Surrogate-model predictions

* Cmcm Pd<sub>3</sub>S(111) with a Fm-3m Rh(100) overlayer: surrogate r2SCAN+rVV10 work of separation W<sub>sep</sub> 3.63 J/m2
* Fm-3m Rb<sub>2</sub>Se(111) with a R-3 La<sub>4</sub>Ti<sub>3</sub>O<sub>12</sub>(0001) overlayer: surrogate r2SCAN+rVV10 work of separation W<sub>sep</sub> 1.02 J/m2
* P2<sub>1</sub>/c XeF<sub>4</sub>(10-2) with a Pbca PdS<sub>2</sub>(001) overlayer: surrogate r2SCAN+rVV10 work of separation W<sub>sep</sub> 0.22 J/m2
* Pm-3m ErMg(111) on I41/amd TaBO4(110): surrogate r2SCAN+rVV10 (remark: this method failed a lab check: work of separation) work of separation W<sub>sep</sub> 2.57 J/m2
* Fm-3m CdF<sub>2</sub>(111) with a Fd-3m LaNi<sub>2</sub>(111) overlayer: surrogate r2SCAN+rVV10 (remark: this method failed a lab check: work of separation) work of separation W<sub>sep</sub> 1.78 J/m2
* P6<sub>3</sub>/mmc Tl(0001) with a P-3m1 Sc<sub>2</sub>C(0001) overlayer: surrogate r2SCAN+rVV10 work of separation W<sub>sep</sub> 1.94 J/m2
* Fm-3m Mg<sub>2</sub>Si(111) with a P-3c1 Mg<sub>4</sub>Nb<sub>2</sub>O<sub>9</sub>(0001) overlayer: surrogate r2SCAN+rVV10 work of separation W<sub>sep</sub> 1.13 J/m2
* Pm-3m CsPbBr<sub>3</sub>(110) with a Fd-3m MgCu<sub>2</sub>(100) overlayer: surrogate r2SCAN+rVV10 (remark: this method failed a lab check: work of separation) work of separation W<sub>sep</sub> 0.73 J/m2